# A fitted model's guesses for known or invented materials

* GaN(0001̄)–Yb₃Si₅ interface: ML-DFT (r2SCAN) interfacial energy σ 1.04 J m⁻²
* Si(001)–NbCrN interface, with In segregated at the interface: ML-DFT (r2SCAN) interfacial energy σ 0.77 J m⁻²